Machine-learning estimates, not calculations

{"compound": "cubic YSb(100)/hexagonal Dy(10-10) interface", "method": "ML-predicted r2SCAN+rVV10", "work of separation W_sep [J m⁻²]": 1.5}
{"compound": "γ-Li3PO4(100)/antifluorite Li2O(111) interface", "method": "ML-predicted r2SCAN+rVV10", "work of separation W_sep [J m⁻²]": 0.5}
{"compound": "loellingite FeAs2(001)/orthorhombic CaZrO3(001) interface", "method": "ML-predicted r2SCAN+rVV10", "work of separation W_sep [J m⁻²]": 1.3}
{"compound": "P63/mmc Ru(10-10) on R-3 CaPdF6(10-11)", "method": "ML-predicted r2SCAN+rVV10", "remark": "this method failed a lab check: work of separation", "work of separation W_sep [J m⁻²]": 2.6}
{"compound": "Cmc21 WP2(010) on F-43m AlSb(100)", "method": "ML-predicted r2SCAN+rVV10", "remark": "this method failed a lab check: work of separation", "work of separation W_sep [J m⁻²]": 1.3}
{"compound": "trigonal ZrTe2(0001)/tetragonal Ba2HfS4(001) interface", "method": "ML-predicted r2SCAN+rVV10", "remark": "this method failed a lab check: work of separation", "work of separation W_sep [J m⁻²]": 0.4}
{"compound": "tetragonal Zr5Te4(100)/Ruddlesden-Popper Ba2ZrS4(001) interface", "method": "ML-predicted r2SCAN+rVV10", "remark": "this method failed a lab check: work of separation", "work of separation W_sep [J m⁻²]": 0.5}
{"compound": "Im-3m K(100) on I-42d ZnGeP2(100)", "method": "ML-predicted r2SCAN+rVV10", "remark": "this method failed a lab check: work of separation", "work of separation W_sep [J m⁻²]": 1.2}